| compound | symmetry | system | theory | workfunction [eV] |
|---|---|---|---|---|
| Mo2Hf2N(0001) | #166 | - | ML-r²SCAN | 4.38 |
| NiFe2Cr(103) | #139 | - | ML-r²SCAN | 4.34 |
| AuZn2(001) | #139 | - | ML-r²SCAN | 4.13 |
| Pt2Ga2Al | P-3m1 | (01-11) surface | ML-r²SCAN | 4.49 |